Formula; Space group; Case; Theory; Result
Mg4O3S; Pmn21; T = 300 K; ML-r2SCAN+rVV10; κ_lat without phonon-isotope scattering 24 W m⁻¹ K⁻¹
RaAg2HgGeSe3S3; P-1; T = 300 K; ML-r2SCAN+rVV10; κ_lat without phonon-isotope scattering 0.4 W m⁻¹ K⁻¹
SrTiN2; P4/nmm; T = 300 K; ML-DFT-r2SCAN; κ_lat without phonon-isotope scattering 11 W m⁻¹ K⁻¹
CdSbAsO6; P-31c; at 300 K; ML-DFT-r2SCAN; κ_lat without phonon-isotope scattering 10 W m⁻¹ K⁻¹
Sr2C3; Fdd2; -; ML-r2SCAN+rVV10; lattice contribution to the thermal conductivity at 300 K (directional average, single isotope per element, r2SCAN + BTE) 4 W m⁻¹ K⁻¹
AlGeO3; P-31m; -; ML-DFT-r2SCAN; lattice contribution to the thermal conductivity at 300 K (directional average, single isotope per element, r2SCAN + BTE) 44 W m⁻¹ K⁻¹
ZnIn2Si6Te3Se10; P2/c; temperature: 300; ML-r2SCAN+rVV10; lattice contribution to the thermal conductivity at 300 K (directional average, single isotope per element, r2SCAN + BTE) 1.1 W m⁻¹ K⁻¹
Y2Zn3Pd5O16; R-3; at 300 K; ML-DFT-r2SCAN; κ_lat without phonon-isotope scattering 7 W m⁻¹ K⁻¹